Zr₂Ca₂N₃ (R-3m, No. 166)
functional: ML-r2SCAN+rVV10
net spin moment: 0.001 μB/atom

TiN(100)/Ca₄P₂O(110)
functional: ML-r2SCAN+rVV10
interfacial dipole: 0.88 eV